Calculated results with some random noise added

Compound & Space group & System & Functional & (-/0) thermodynamic transition level above the valence band edge [eV] \\
\hline
monoclinic HfO$_2$ & P2$_1$/c & interstitial H atom next to a Ta substitutional on Hf ($\mathrm{H_{i}}$–$\mathrm{Ta_{Hf}}$) & approximate HSE06 & 4.71 \\